All results below come from a machine-learned surrogate that estimates what the named method would give; none is a calculation or measurement. Some random noise has been added.

In ML-estimated r2SCAN+rVV10, the film-substrate work of separation (including relaxation, with the impurity remaining on the surface where it is more stable) associated with the chromium(110)/zirconium nitride (110) junction incorporating silicon at an areal density of 7.9 nm^-2 (remark: this method has passed no lab check, and failed one on pairs that react) is about 3.34 J m⁻².
Applied to the Sb_In–La_In center in InGaZnO4 (indium gallium zinc oxide) (P2/m, ordered arrangement of the alloy atoms), ML-estimated HSE06 gives the pair binding energy for neutral pair from neutral constituents (energy cost of separating the pair) as about 0.71 eV.
The complex binding energy (sum of the two neutral formation energies minus that of the neutral pair) for the S vacancy paired with tin substituting for Mo at nearest-neighbour distance in 1L-MoS2, according to ML-estimated HSE06, is about 2.3 eV.
For an interstitial niobium atom placed at the trichromium silicide-on-SiGe(110) interface (remark: an idealized interface), the segregation energy expected from ML-estimated r2SCAN is -2.67 eV.
Estimated binding energy of the complex for neutral defects (positive if bound) for a vacancy of Ge next to Ba on Ge's site in diamond-cubic Ge (Fd-3m) (ML-estimated HSE06): 2.8 eV.
Going by ML-estimated r2SCAN+rVV10, the relaxed work of separation for indium(101) on B-ended tantalum diboride (0001) with 2.7 atoms/nm² of titanium between them (remark: this method has passed no lab check, and failed one on pairs that react) should be about 2.24 J m⁻².
The ML-estimated HSE06 pair binding energy (neutral pair from neutral constituents, > 0 is attractive) for a nearest-neighbor Au<sub>i</sub>–Li<sub>Si</sub> pair in zinc-blende SiGe (No. 216, alloy in an ordered configuration) is about 2.94 eV.
Our ML-estimated HSE06 estimate of the complex binding energy (neutral defects, energy released on pairing) for a Se atom occupying an O lattice site next to the Ta interstitial in rutile stannic oxide is 0.23 eV.
For indium at a site normally held by Si at the interface of trimolybdenum silicide on silicon(111) (remark: an idealized interface), the best-site segregation energy (interface minus semiconductor interior) at the ML-estimated r2SCAN level of theory is -0.86 eV.
The ML-estimated r2SCAN+rVV10 value of the relaxed separation energy per unit area for magnesium gallate (001) coated with cobalt(0001), with 0.39 ML of manganese at the boundary (remark: this method failed a lab check: a work of adhesion's change between two substrates) is 1.6 J m⁻².
For reference, the ML-estimated HSE06 binding energy of the complex for neutral defects (> 0 is attractive) for the complex formed by interstitial palladium and a lithium atom occupying an indium lattice site (Pd_i–Li_In) in indium monophosphide is 1.6 eV.
Going by ML-estimated HSE06, the pair binding energy (energy released on pairing) for neutral defects for an Au interstitial defect paired with a vanadium atom occupying a Mo lattice site in 2H-molybdenum(IV) sulfide (P6$_{3}$/mmc, No. 194) should be about 0.6 eV.
The entry for O replacing C neighboring the Co interstitial (O_{C}–Co_{i}) in 3C-CSi records the ML-estimated HSE06 complex binding energy (neutral pair from neutral constituents, > 0 is attractive) as 2.4 eV.
Our ML-estimated HSE06 estimate of the binding energy E_b (neutral defects, positive means attraction) for a complex of the Sc interstitial and the vanadium interstitial in A-lanthanum oxide is 0.8 eV.
